These calculated values have been blurred a little, so none is exact.

Modelling F on O's site next to interstitial H in theta-Al2O3 (C2/m) with approximate DFT-HSE06, one finds that the E_bind (neutral defects, energy cost of separating the pair) is 4.16 eV.
For reference, the approximate DFT-HSE06 electron barrier from Si into Si0.75Ge0.25 for the Si0.75Ge0.25-on-Si(110) heterojunction (remark: the alloy is an ordered stand-in) is -0.12 eV.
When titanium-vacancy-assisted migration of titanium-site hafnium in anatase titanium dioxide (net charge -4) (remark: The r2SCAN search in 216 sites also met a path whose top is at only about 2.3 eV) is treated with approximate DFT-r2SCAN, the ΔEm for migration in the (1 0 -1) plane is 2.85 eV.
For silicon incorporated on the boron sublattice adjacent to a vacant nitrogen site in h-boron nitride, the approximate DFT-r2SCAN E_bind ((Si_B-Vac_N)• from Si_B• + Vac_N×, energy cost of separating the pair) is about 2.5 eV.
If approximate r²SCAN+rVV10 is used for a Pb(100) contact to ML MoSi2N4, the resulting ideal work of separation (unrelaxed) is about 0.03 J/m².
Density functional theory with approximate DFT-HSE06 puts the energy difference ΔE for Si-site substitution in bulk-like Si, measured from the main interface site for Sn in place of Ge or Si at the interface of Si0.5Ge0.5 on Si(001) (1.69×10¹⁴ per cm²) (remark: the alloy is an ordered stand-in) at about 0.0 eV.
The approximate r²SCAN+rVV10 with HSE06 band edges result for the electron barrier from MoS2 into LaOBr of LaOBr on MoS2 is about 1.3 eV.
This section concerns lithium incorporated on the gallium sublattice adjacent to titanium incorporated on the gallium sublattice in β-gallium(III) oxide, whose charge-state transition level (-/0) referenced to the VBM in approximate DFT-r2SCAN is about 1.0 eV.
Approximate DFT-r2SCAN puts the charge-state transition level (+/2+) referenced to the VBM for Ga on In's site next to a vacancy of In in bixbyite In2O3 (Ia-3) (remark: Ga_In–v_In(+2) can rearrange into a lower defect; the host may rearrange around Ga_In–v_In(+2); the host may rearrange around Ga_In–v_In(+1)) at about -0.96 eV.
For aluminum incorporated on the silicon sublattice adjacent to carbon incorporated on the nitrogen sublattice in Si2N2O (disilicon dinitride oxide) (Cmc21) (remark: the host may rearrange around Al_Si–C_N(+2)), the charge-state transition level (0/2+) under the CBM expected from approximate DFT-HSE06 is about 5.7 eV.
Approximate r²SCAN with hybrid band edges | the La0.8Be0.2O1.4–GaN interface (remark: a learned potential made the glass; this method failed a lab check: barrier for electrons) | electron barrier from GaN into La0.8Be0.2O1.4 | 1.9 eV
According to approximate r²SCAN+rVV10 with HSE06 band edges, the hole barrier from WSe2 into BiTeCl for BiTeCl/WSe2 bilayer (remark: unreliable, as it has next to no gap; this method failed a lab check: barrier for holes) equals about 1.79 eV.
In this work, the upper limit of the migration energy for three-dimensional diffusion for migration of the manganese interstitial in θ-aluminum oxide (net charge 0, unpaired electrons: 3) at the approximate DFT-r2SCAN level is about 2.3 eV.
